Approximate values from a learned model for real and hypothetical materials:

Q: What does ML-DFT-r2SCAN give for AlP(110) covered by Yb3Ge5?
A: The interfacial energy per unit area (γ_int) is 0.4 J/m^2.

Task: estimate the ML-DFT-r2SCAN result for In2AsP(110) covered by GdSi2.
Answer: interfacial energy per unit area (γ_int) -0.4 J/m^2

Q: What does ML-DFT-r2SCAN give for ZrSi2 on CdS(0001)?
A: The interfacial energy per unit area (γ_int) is -1.0 J/m^2.

Task: estimate the ML-DFT-r2SCAN result for TiGe2 on GaAs(110).
Answer: interfacial energy per unit area (γ_int) 1.0 J/m^2

Q: What does ML-DFT-r2SCAN give for GaP(110) covered by Pd2Ge?
A: The interfacial energy per unit area (γ_int) is 1.0 J/m^2.

Task: estimate the ML-DFT-r2SCAN result for ZnTe(110) covered by ScAu.
Answer: interfacial energy per unit area (γ_int) 0.0 J/m^2

Q: What does ML-DFT-r2SCAN give for O-terminated diamond(111) covered by PdSn?
A: The interfacial energy per unit area (γ_int) is -1.8 J/m^2.

Q: What does ML-DFT-r2SCAN give for AlN(0001) covered by GdSi?
A: The interfacial energy per unit area (γ_int) is 1.7 J/m^2.